# ML estimates for materials that may not exist (not first-principles results)

formula  case  functional  ΔH$_{sol}$ (elemental solute reference) [eV]
face-centered cubic platinum  dilute In solute  ML-r2SCAN  -1.69